Estimates, from a fitted model

Columns: ML-estimated volume per atom [Å³/atom]; ML-estimated temperature of fusion [K]; ML-estimated highest Γ-point phonon frequency [wavenumbers]; ML-estimated enthalpy of formation [eV atom⁻¹]; ML-estimated shear modulus [gigapascals]
Fe3S2: 13.71 1287 384 -0.42 49
Mg3Ge0.25Si3.75O12H2: 10.56 1386 1976 -2.86 59
Ag2CoSnS4: 22.2 1087 345 -0.40 19
Be2Te7I6: 36.1 647 480 -0.24 9
Na11CCl11F2 (P-1): 21.4 748 513 -2.01 12
lithium hexafluoroiridate(IV) (Li2IrF6): 10.91 851 645 -2.36 26
RbHo2TlSe4: 29.1 1576 177 -1.72 24
Pd3Cl7: 23.7 572 367 -0.60 9
Ba2AlPt2: 26.3 1427 289 -0.87 23
MoH2C2NS3: 15.73 708 2915 -0.12 12
CsSm2Se2NO4Cl6: 23.5 835 1018 -1.83 11
LaTiNbB2O9: 11.90 1614 1320 -3.11 55
AgTb(MoO4)2 (Pbcn): 13.78 1265 909 -2.24 29
KTi2ZnP2H5O6: 12.57 857 2183 -1.67 21
LaAu3C15N9F15: 16.05 443 2201 -0.73 5.1
SnH5C5Br3: 16.83 445 3165 -0.09 4.8